# Approximate values from a learned model for known or invented materials (not simulated directly)

We ran ML-r2SCAN+rVV10 on R-3m KLaO2(10-14) on Fm-3m Cu(111), fit 3 (remark: this method failed a lab check) and found that its work of separation per unit area is 0.98 J m⁻².
We ran ML-r²SCAN on Bi in Ni at 750 K and found that its ΔG_seg (bulk → GB) is -1.14 eV.
When a neutral Mn monovacancy in YMnBi2 (space group P4/nmm, No. 129) (Mn-rich conditions) is calculated with ML-r²SCAN, the formation energy is 0.05 eV.
When melt-quenched amorphous Ti0.44Al0.41Hf0.15O1.795 is calculated with ML-r²SCAN (remark: a learned potential made the glass), the εs is 17.9.
We ran ML-r2SCAN with HSE06 band edges on the Hf5Si3/α-Ga2O3(0001) interface (remark: this method failed a lab check) and found that its n-type SBH is 0.00 eV.
We ran ML-r²SCAN on Y12RuTa3O28 (space group P2, No. 3) and found that its shear modulus of elasticity is 74 GPa.
We ran ML-r²SCAN on a neutral Mo monovacancy in MoLiP (space group P-62m, No. 189) (Mo-rich conditions) and found that its formation energy is 1.62 eV.
When the (105) surface of Ir2ZrAl (space group P4/mmm) is calculated with ML-RPBE, the DFT-RPBE adsorption energy E_ads of H is -0.61 eV.
We ran ML-r2SCAN+rVV10 with HSE06 band edges on Mg(0001)/1L-BiOCl (remark: this method failed a lab check) and found that its n-type SBH is -0.46 eV.
We ran ML-r²SCAN on the (100) surface of AlInTe2Mo3S4 (space group I4/mcm, No. 140) and found that its ionization energy is 5.01 eV.
We ran ML-r2SCAN+rVV10 with HSE06 band edges on CoAl(110)/lithium niobate-structured LiNbO3(11−20) and found that its n-type SBH is 0.90 eV.
When the (114) surface of scandium vanadate (ScVO4) (space group I-4m2, No. 119) is calculated with ML-r²SCAN, the surface energy is 0.75 J m⁻².
When the junction between BaHf0.75Ge0.25O3 and PbHfO3, coherently strained to (001)-oriented KTaO3 is calculated with an ML model of a dielectric-dependent hybrid + SOC (remark: this method failed a lab check), the conduction-band edge of the second layer above that of the first layer is -1.91 eV.
We ran ML-GW (G0W0 from HSE06) on CaCdTeO (space group C2) and found that its predicted band-gap energy is 2.91 eV.
When the (111) surface of Ag2VSn (space group Fm-3m, No. 225) is calculated with ML-r²SCAN, the surface energy is 0.96 J m⁻².
We ran an ML model of a dielectric-dependent hybrid + SOC on the junction between β-Al1.5In0.25Ga0.25O3 and β-Al0.5In0.25Ga1.25O3, coherently strained to (−201)-oriented β-Ga2O3 (remark: this method failed a lab check) and found that its conduction-band edge of the second layer above that of the first layer is -0.72 eV.